Ru in the Ir matrix (T = 450 K) by ML-r2SCAN meta-GGA => free energy of solute segregation to grain boundaries -0.1 eV
S in the Ta matrix (T = 850 K) by ML-r2SCAN meta-GGA => free energy of solute segregation to grain boundaries -2.3 eV
Au in Ru at 850 K by ML-r2SCAN meta-GGA => free energy of solute segregation to grain boundaries -0.7 eV
O in the Ir matrix (T = 450 K) by ML-r2SCAN meta-GGA => free energy of solute segregation to grain boundaries -1.4 eV
V in the Al matrix (T = 700 K) by ML-r2SCAN meta-GGA => free energy of solute segregation to grain boundaries -0.2 eV
Ba in Co at 600 K by ML-r2SCAN meta-GGA => free energy of solute segregation to grain boundaries -2.2 eV
Ta in the W matrix (T = 700 K) by ML-r2SCAN meta-GGA => free energy of solute segregation to grain boundaries -0.2 eV
Cd in the Pt matrix (T = 400 K) by ML-r2SCAN meta-GGA => free energy of solute segregation to grain boundaries -0.2 eV
S in Ni at 450 K by ML-r2SCAN meta-GGA => free energy of solute segregation to grain boundaries -1.3 eV
Al in the Pt matrix (T = 400 K) by ML-r2SCAN meta-GGA => free energy of solute segregation to grain boundaries 0.0 eV
Re in the Cu matrix (T = 450 K) by ML-r2SCAN meta-GGA => free energy of solute segregation to grain boundaries -0.3 eV
Re in Cu at 700 K by ML-r2SCAN meta-GGA => free energy of solute segregation to grain boundaries -0.3 eV
Sc in the Rh matrix (T = 600 K) by ML-r2SCAN meta-GGA => free energy of solute segregation to grain boundaries -0.5 eV
Ga in the Pd matrix (T = 700 K) by ML-r2SCAN meta-GGA => free energy of solute segregation to grain boundaries -0.3 eV
Hg in the Rh matrix (T = 400 K) by ML-r2SCAN meta-GGA => free energy of solute segregation to grain boundaries -0.7 eV
Cd in the Al matrix (T = 900 K) by ML-r2SCAN meta-GGA => free energy of solute segregation to grain boundaries -0.4 eV